β-Al1.25Ga0.75O3/β-Al0.5Ga1.5O3 on β-AlIn0.25Ga0.75O3(−201) by an ML model of a dielectric-dependent hybrid+SOC (remark: this method failed a lab check) → CBO (second layer − the first layer) -0.70 eV
LaLu<sub>0.25</sub>Sc<sub>0.75</sub>O<sub>3</sub>/Pb<sub>0.5</sub>Ba<sub>0.5</sub>SnO<sub>3</sub> (substrate: SrTiO<sub>3</sub>(001)) by an ML model of a dielectric-dependent hybrid+SOC (remark: this method failed a lab check) → CBO (second layer − the first layer) -3.20 eV
PbSnO<sub>3</sub>/NaSbO<sub>3</sub> (substrate: SrHf<sub>0.75</sub>Ti<sub>0.25</sub>O<sub>3</sub>(001)) by an ML model of a dielectric-dependent hybrid+SOC (remark: this method failed a lab check) → CBO (second layer − the first layer) -1.45 eV
YInO<sub>3</sub>/Sr<sub>0.5</sub>Ba<sub>0.5</sub>TiO<sub>3</sub> (substrate: SrTiO<sub>3</sub>(001)) by an ML model of a dielectric-dependent hybrid+SOC (remark: this method failed a lab check) → CBO (second layer − the first layer) -1.54 eV